Surrogate-model predictions

ZnO, Mn(i) with charge +1, wurtzite | ML-HSE06 | migration barrier: 0.74 eV
BN in F-43m, Zr on the B sublattice as a nearest neighbour of the B vacancy | estimated HSE06 | association energy for Zr_B(+1) + v_B(-2) → Zr_B–v_B(-1): 3.43 eV
α-quartz SiO2, Ba on Si's site next to Sn on Si's site | ML-estimated HSE06 | defect-pair binding energy for Ba_Si(+1) + Sn_Si(0) → Ba_Si–Sn_Si(+1): 0.69 eV
hafnon, HfSiO4, nearest-neighbour configuration of one Mo atom in place of a host Hf atom and interstitial Co | ML-predicted HSE06 (remark: shallow levels aren't counted) | transition level above valence band (+1/0): 4.32 eV
TiO2 in I41/amd, Y migration by the vacancy mechanism, anatase, on Ti's site, paired with a vacancy of Ti, charge -5 | ML-estimated HSE06 | energy barrier for diffusion (excluding formation): 2.35 eV
HfZrO4 in Pc, Si on the Hf sublattice and substitutional Fe on the Zr site on neighbouring sites, an ordered alloy | ML-HSE06 (remark: shallow levels aren't counted) | energy of the +1/0 transition above the valence band top: 0.99 eV
monoclinic HfO2, P on Hf's site next to a vacancy of Hf | ML-estimated HSE06 (remark: shallow levels aren't counted) | transition level above valence band (-3/-5): 4.96 eV
SiC, interstitial In atom carrying total charge +1, 4H | estimated r2SCAN | migration barrier: 2.21 eV
beta-Si3N4, Zn substituting for Si paired with an extra, interstitial O atom | ML-estimated HSE06 (remark: shallow levels aren't counted) | energy of the +1/0 transition above the valence band top: 0.15 eV
rhombohedral LaAlO3 in R-3c, single Fe interstitial with Y at a site normally held by La as its nearest neighbour | estimated HSE06 | binding energy evaluated at the valence band's top: 0.24 eV
α-Al2O3 in R-3c, Si substituting for Al and Fe at a site normally held by Al on neighbouring sites | ML-estimated HSE06 | stabilization energy of the pair in Fe_Al(-2) + Si_Al(-1) → Fe_Al–Si_Al(-3): 0.35 eV
Cu2O, interstitial Ni atom in charge state +2, cuprite | ML-estimated HSE06 | migration energy: 0.75 eV
tetragonal rutile SnO2, extra, interstitial lithium atom beside calcium in place of one tin atom | ML-predicted HSE06 | binding energy for all-neutral constituents: 2.83 eV
zircon, ZrSiO4, In on Zr's site next to interstitial K | estimated HSE06 | binding energy (positive if they attract) (In_Zr(-1) + K_i(-1) → In_Zr–K_i(-2)): 0.31 eV
wurtzite AlN, Re-on-Al substitution next to Cl at an interstitial site | ML-predicted HSE06 | binding energy (positive if they attract) (Re_Al(0) + Cl_i(-1) → Re_Al–Cl_i(-1)): 1.09 eV
antiferrodistortive SrTiO3, nearest-neighbor pair of rhenium replacing a strontium atom and aluminum substituting for strontium | ML-HSE06 (remark: shallow levels aren't counted) | transition level above valence band (+5/+4): 1.23 eV